Estimates, from a fitted model

Columns: ML-estimated band gap [eV]; ML-estimated thermal conductivity [W/(m K)]; ML-estimated incompressibility [GPa]; ML-estimated isotropic shear modulus [GPa]
Cs2SnI4.35Br1.65: 1.44, 0.378, 10.4, 5.2
Al0.2576In0.0224Cd0.04Ga0.68N: 3.56, 18.0, 192, 110
K0.5Rb0.5YbCoS3: 1.40, 1.39, 37.3, 18
NbS2.85O0.15: 1.08, 2.44, 40.8, 24
Mg5Cd2Te4In4Se9: 2.09, 1.26, 35.1, 15
Ag2S4GeZn: 2.54, 0.74, 62, 20
Rb2Mg3Se4O12: 5.30, 1.62, 37.7, 22
Al0.135Ga0.3577B0.0073In0.5P: 2.03, 6.7, 78, 41
AuAgSe4: 0.67, 1.04, 37.0, 17
ZnAl0.58Ga1.42O4: 4.97, 8.5, 199, 90
Br3KMg: 6.22, 0.84, 20.7, 11
ZrCuSe3: 0.87, 1.32, 40.2, 21
Ga3InSe6: 2.27, 1.03, 39.5, 20
KBSe2O6 (#62): 5.17, 1.85, 26.8, 17
Rb3P7: 2.31, 1.18, 12.6, 6.6
La5As2Se9F3: 1.69, 1.13, 55, 28
AlPSe2.94S0.06: 2.26, 1.93, 25.7, 14
MnLiN14: 3.51, 2.60, 19.2, 11
Sr3Ga2P4: 1.61, 2.23, 53, 31
BiLuO3 (#15): 2.92, 1.66, 88, 48
Hg3Zn7La6Se2S17: 2.37, 0.74, 59, 28
V0.6PW0.4O5: 2.22, 2.85, 36.0, 38
Nd1.84La0.16O3 (#164): 4.87, 2.21, 136, 51
CsCdCl2.85F0.15: 4.88, 1.05, 33.3, 16
CdNa2I2Cl2: 3.98, 0.56, 18.3, 7.5
AgGa3Rb2Se6: 1.92, 0.62, 27.2, 13
AlTa0.3P0.7O4 (#152): 6.39, 3.10, 41.8, 36
Ba2ScNb3Co4O15: 2.16, 1.89, 133, 65
K2SnCr2S4: 1.32, 1.58, 41.3, 23
Y4Si2S2.85Te0.15O7: 3.39, 2.76, 121, 58
Ga0.796In0.204As0.12Sb0.88: 0.54, 5.1, 57, 31
Cu0.5Ge0.92Si0.08Pb1.75S4: 1.60, 0.58, 39.2, 19